# ML estimates for real and hypothetical materials

C12H8Tl3N3O7 (P1) by ML-r2SCAN+SOC → spin-orbit-induced spin splitting in the valence band 6.59 meV